Learned estimates of DFT results for known or invented materials:

ML-r²SCAN with HSE06 band edges run on 4H-SiC(0001) covered by SrGe (remark: this method failed a lab check) finished: electron barrier = 0.73 eV
ML-r²SCAN+rVV10 run on Pt(100) [Fm3̄m] on MgSb₂O₆(001) [P4₂/mnm] (remark: this method failed a lab check) finished: work of separation = 2.16 J/m²